Properties predicted by machine learning for materials that may not exist.

When Y9Al5W8Se34 (C2/m) is calculated with ML-r2SCAN, the predicted bandgap energy is 0.82 eV.

When SrRh2Ge2 (Pnma) is calculated with ML-r2SCAN, the predicted bandgap energy is 0.00 eV.